ML-r²SCAN+rVV10 gives amorphous 62ZrO2–31GeO2–7TiO2 (mol%) (remark: a learned potential made the glass) a Young's modulus of 113 GPa.
ML-r²SCAN gives amorphous Co87Hf3B6P4 (remark: a learned potential made the glass; the modulus is about 15% above a fully relaxed glass's) a Young's modulus of 157 GPa.